Estimates, from a fitted model

For each compound: ML-estimated E_g [electron-volts]; ML-estimated volume per atom [Å³]; ML-estimated formation enthalpy [eV/at.]
Ga1.92Cu0.08S2.9, 2.65 21.4 -0.98
Mg0.95Be0.05Se (P63mc), 4.32 25.0 -1.47
W3Cd2S8, 1.45 19.93 -0.74
ZnAgBO3, 2.60 11.52 -1.75
Ca2CuMoO6, 1.93 11.87 -2.42
Bi2Sr3Se2S4, 1.07 27.5 -1.45
W0.8Mo0.2O2, 0.98 10.97 -2.06
InBi(SeO3)3, 3.86 14.98 -1.14
Ge0.2Pb0.6Se0.8S0.4, 1.24 27.0 -0.42
Zn2S4Si, 3.70 20.4 -0.97
CrH18C3S2N2O13, 3.37 9.17 -0.94
Ag4In4Se7S3, 1.51 25.5 -0.43
Li0.95Zn0.1C1.9B0.05N3, 4.47 12.23 -0.16
Dy4TiTe4O4, 0.15 21.4 -2.64
Sr1.4Ba0.6CoO2Cu2S2, 1.90 16.33 -1.62
Ge0.01N4Si2.99, 5.22 10.42 -1.22
monoclinic BiMn6B3S12 (No. 14), 1.80 18.95 -0.74
HgDyRbS3, 3.05 26.4 -1.47
HgCrO2, 1.81 13.06 -1.63
Y1.5Yb0.5O3, 4.62 14.65 -3.94
SnPb0.75Ba0.25S3, 1.42 24.1 -0.71
NbSbTe4, 0.30 29.2 -0.29
Zn2Ba3K6Ge3Se14, 2.44 29.2 -1.27
Ba3Sm2P4S16, 3.28 25.0 -1.40